Predictions of a model fitted to DFT for possibly hypothetical materials (not simulated directly):

ML-r²SCAN+U predicts that Zn₂MnTiO₆ in R3, No. 146 (remark: without LO-TO splitting) has a top optical phonon of 731 cm⁻¹.
ML-r2SCAN meta-GGA predicts that Ba6Sr3VGa18Si2 in Cmc21 (remark: without LO-TO splitting) has a top optical phonon of 294 cm⁻¹.
ML-r2SCAN meta-GGA gives Sr₂ZnSnO₅ in Cmc2₁, No. 36 (remark: without LO-TO splitting) a top optical phonon of 635 cm⁻¹.
ML-r2SCAN meta-GGA gives Ti₃₈V₅Se₃₅ in P-3m1, No. 164 (remark: without LO-TO splitting) a top optical phonon of 342 cm⁻¹.
ML-r2SCAN meta-GGA gives BaSm₂Sc₂O₇ in P4₂/mnm, No. 136 (remark: without LO-TO splitting) a top optical phonon of 713 cm⁻¹.
ML-PBE0 gives InLuZnF₆ in Imma, No. 74 (remark: without LO-TO splitting) a top optical phonon of 520 cm⁻¹.
ML-r2SCAN meta-GGA gives Sr₂GeO₃Cl₂ in I4/m, No. 87 (remark: without LO-TO splitting) a top optical phonon of 811 cm⁻¹.
ML-r2SCAN meta-GGA predicts that Cs₃AgTe₂Pb in Pm, No. 6 (remark: without LO-TO splitting) has a top optical phonon of 161 cm⁻¹.
ML-r2SCAN meta-GGA predicts that Cr₄SiTe₄Se₂ in C222₁, No. 20 (remark: without LO-TO splitting) has a top optical phonon of 366 cm⁻¹.
ML-PBEsol+U predicts that copper(II) tantalate in Pbcn, No. 60 (remark: without LO-TO splitting) has a top optical phonon of 896 cm⁻¹.
ML-r2SCAN meta-GGA gives Ti₈ON₇ in Fm-3m, No. 225 (remark: without LO-TO splitting) a top optical phonon of 637 cm⁻¹.
ML-r²SCAN+rVV10 predicts that RbNaAsH in C2, No. 5 (remark: without LO-TO splitting) has a top optical phonon of 2208 cm⁻¹.